formula	functional	remark	work of separation per unit area [J m-2]
Pm-3m ScPd3(110) on R-3m Bi2Se3(0001)	ML-r²SCAN+rVV10	this method failed a lab check	1.71
SnS2(0001) grown on MgMoN2(0001)	ML-r²SCAN+rVV10	this method failed a lab check	1.62
Hf2S(10-10) grown on V(111), coincidence cell 2	ML-r²SCAN+rVV10	this method failed a lab check	3.59
ScAuSn(110) grown on ZrOS(110)	ML-r²SCAN+rVV10	this method failed a lab check	1.55
TaN(10-11) [P-6m2] grown on RuAl(111), coincidence cell 4	ML-r²SCAN+rVV10	this method failed a lab check	5.68
NiSi(011) grown on PtTe2(0001)	ML-r²SCAN+rVV10	this method failed a lab check	1.09
Nb2B3(010) grown on RbLuSe2(0001)	ML-r²SCAN+rVV10	this method failed a lab check	0.32
Ta(110) grown on AlP(110)	ML-r²SCAN+rVV10	this method failed a lab check	2.96
Fm-3m Ag(100) on Cmcm BaPdS2(110)	ML-r²SCAN+rVV10	this method failed a lab check	0.75
RbIO3(11-20) grown on HfS2(0001)	ML-r²SCAN+rVV10	this method failed a lab check	0.23
LaCuO3(10-14) grown on Al(111)	ML-r²SCAN+rVV10	this method failed a lab check	5.08
Pmn21 AgCu2PS4(110) on Fm-3m Cu(111), fit 2	ML-r²SCAN+rVV10	this method failed a lab check	1.22
LaSe(100) grown on La2O2Te(103), coincidence cell 4	ML-r²SCAN+rVV10	this method failed a lab check	0.89
Bi2Te3(0001) grown on Co2B(101)	ML-r²SCAN+rVV10	this method failed a lab check	1.60
I4/mcm Ta5Si3(110) on C2/c VS4(11-1)	ML-r²SCAN+rVV10	this method failed a lab check	3.69
Ti5Si3(0001) grown on MoSi2(110), coincidence cell 2	ML-r²SCAN+rVV10	this method failed a lab check	3.78
LaOBr(001) grown on Rb2PtCl6(110)	ML-r²SCAN+rVV10	this method failed a lab check	0.19
SiO2(001) [P4_12_12] grown on Hf3AlN(010)	ML-r²SCAN+rVV10	this method failed a lab check	3.50
P4/mmm SrNb4O6(001) on P21/c Ba3As14(010)	ML-r²SCAN+rVV10	this method failed a lab check	0.78
NbGe2(10-10) grown on SrSi6N8(100)	ML-r²SCAN+rVV10	this method failed a lab check	2.29
Fm-3m ThO2(110) on F-43m InP(110)	ML-r²SCAN+rVV10	this method failed a lab check	1.07
GaP(100) grown on ZnSe(110)	ML-r²SCAN+rVV10	this method failed a lab check	1.19
TaO2(100) grown on Pr2O2Te(101)	ML-r²SCAN+rVV10	this method failed a lab check	0.60
CaF2(110) grown on trigonal Si3N4(10-10)	ML-r²SCAN+rVV10	this method failed a lab check	1.82
LaNbO4(010) grown on Ba3P14(010)	ML-r²SCAN+rVV10	this method failed a lab check	0.50
Ag3PS4(010) grown on NiAl(110)	ML-r²SCAN+rVV10	this method failed a lab check	1.28
ZrMo2O8(001) grown on ZnCN2(110)	ML-r²SCAN+rVV10	this method failed a lab check	0.66
ScPt(110) grown on AlSb(100)	ML-r²SCAN+rVV10	this method failed a lab check	1.83
tetragonal HfO2(101) grown on SnO(001)	ML-r²SCAN+rVV10	this method failed a lab check	0.47
GdSb(100) grown on Y6WO12(10-11)	ML-r²SCAN+rVV10	this method failed a lab check	1.15
I4/mcm Ba3TiS5(001) on F-43m InP(100)	ML-r²SCAN+rVV10	this method failed a lab check	1.00
R-3m RbLaO2(0001) on P63/mmc K3Bi(10-10)	ML-r²SCAN+rVV10	this method failed a lab check	0.49